Surrogate-model predictions

surrogate r2SCAN+rVV10 predicts that Pm-3n V3Sb (100) grown on P-3m1 NiTe2 (0001) has a work of separation of 2.22 J m-2.

surrogate r2SCAN+rVV10 predicts that P63/mmc Re (10-11) grown on Im-3m Mo (110) has a work of separation of 5.91 J m-2.